Output of a DFT surrogate for known or invented materials (not calculations).

[ML-r²SCAN] Zn3P2O8 (Cmce), T = 300 K: coherences' conductivity κC as a percentage of total lattice thermal conductivity = 24.9
[ML-r²SCAN] MgHfN2 (P3m1), at 300 K: coherences' conductivity κC as a percentage of total lattice thermal conductivity = 0.2
[ML-r2SCAN+U] Na2CuHgF6 (Cc), T = 300 K: coherences' conductivity κC as a percentage of total lattice thermal conductivity = 37.9
[ML-r²SCAN] AgScS2 (P3m1), at 300 K: coherences' conductivity κC as a percentage of total lattice thermal conductivity = 15.3
[ML-r²SCAN] Ca7Cl2F12 (P-6), at 300 K: coherences' conductivity κC as a percentage of total lattice thermal conductivity = 35.8
[ML-r²SCAN] CsRb(NO3)2 (C2/c), T = 300 K: coherences' conductivity κC as a percentage of total lattice thermal conductivity = 33.4
[ML-r²SCAN] SAuO2 (C2/m), T = 300 K: coherences' conductivity κC as a percentage of total lattice thermal conductivity = 4.5
[ML-r²SCAN] KRbP6Ru2Pt2O24 (P-1), T = 300 K: coherences' conductivity κC as a percentage of total lattice thermal conductivity = 19.9